Predictions of a model fitted to DFT (not simulated directly)

[ML-DFT (r2SCAN)] ScAl7O8F8 (P1, No. 1): hole mass = 4.0 m_e
[ML-r2SCAN+rVV10] Pb6CdTe7 (R-3, No. 148): hole mass = 0.264 m_e
[ML-DFT (r2SCAN)] BaCa2Br6 (Immm, No. 71): hole mass = 1.64 m_e
[ML-r2SCAN+rVV10] C7H14ClN10O6Sm (P-1, No. 2): hole mass = 17.3 m_e
[ML-DFT (r2SCAN)] Pr5Ti5Cr3Te2O30 (P-31c, No. 163): hole mass = 14.0 m_e
[ML-DFT (r2SCAN)] KTaB2O6 (Cc, No. 9): hole mass = 2.75 m_e
[ML-DFT (r2SCAN)] Ba2VO4Br (Pbcm, No. 57): hole mass = 3.20 m_e
[ML-DFT (r2SCAN)] CoPa2S6 (P21/c, No. 14): hole mass = 1.39 m_e
[ML-r2SCAN+rVV10] Sr3P2H4 (C2/m, No. 12): hole mass = 0.78 m_e
[ML-DFT (r2SCAN)] SrTh(PO4)2 (C2, No. 5): hole mass = 4.1 m_e
[ML-DFT (r2SCAN)] AgZn3(CO3)4 (C2): hole mass = 4.0 m_e
[ML-DFT (r2SCAN)] Zr9Sb12Pd8Pt4 (I-42m, No. 121): hole mass = 0.86 m_e
[ML-r2SCAN+rVV10, without spin-orbit coupling, averaged at 300 K, over all directions] Mn4Si2PoTeSe9 (Pnnm, No. 58): mean hole mass = 1.09 mₑ
[ML-r2SCAN+rVV10] Sr2Si2Se3O3 (I4/m): hole mass = 1.22 m_e
[ML-r2SCAN+U] Rb5Ra3Cr3FeF22 (P1, No. 1): hole mass = 48 m_e
[ML-DFT (r2SCAN)] MgNb2O3(PO4)2 (P4/nmm, No. 129): hole mass = 2.94 m_e
[ML-DFT (r2SCAN)] Ba2OsO6 (Pc): hole mass = 10.3 m_e
[ML-r2SCAN+rVV10] CsErFeIO3 (R-3m, No. 166): hole mass = 1.27 m_e
[ML-r2SCAN+U] PbNi7Al16O32 (Cm): hole mass = 8.4 m_e
[ML-DFT (r2SCAN)] BaGaPO (P63mc): hole mass = 0.73 m_e
[ML-DFT (r2SCAN)] LaYF6 (P-6, No. 174): hole mass = 5.1 m_e
[ML-r2SCAN+rVV10] C2H2AgN7O4 (P212121, No. 19): hole mass = 10.5 m_e
[ML-r2SCAN+rVV10] Co11H9BrCl2O2 (P-1): hole mass = 7.2 m_e
[ML-r2SCAN+rVV10] N12H6O2S2 (P21/c, No. 14): hole mass = 8.5 m_e
[ML-r2SCAN+rVV10] SbCl2F5 (P-1, No. 2): hole mass = 10.2 m_e
[ML-DFT (r2SCAN)] Tl2PtSe3O12 (R-3m, No. 166): hole mass = 4.4 m_e
[ML-r2SCAN+rVV10] Cs3Bi5O9 (P31m, No. 157): hole mass = 3.21 m_e
[ML-r2SCAN+U] SrV2(P2O7)2 (P-1, No. 2): hole mass = 10.3 m_e
[ML-r2SCAN+rVV10] Li2Ag10Hg3Br15F3 (P-1): hole mass = 2.68 m_e
[ML-DFT (r2SCAN)] RbLuBeF6 (P21/m): hole mass = 15.5 m_e
[ML-DFT (r2SCAN)] FrMoO2F3 (P1, No. 1): hole mass = 11.5 m_e
[ML-r2SCAN+rVV10] Rb2ZnCdTe9Se (C2): hole mass = 0.84 m_e